# Surrogate-model predictions (not first-principles results)

According to ML-r²SCAN+rVV10, IrSe<sub>2</sub>F (P3m1, #156) has a bulk modulus B of 49.0 GPa.
According to ML-DFT (r2SCAN), MgSc<sub>2</sub>Si<sub>3</sub>Ni<sub>9</sub> (P-1, #2) (remark: without LO-TO splitting) has a highest Γ-point phonon frequency of 428 cm^-1.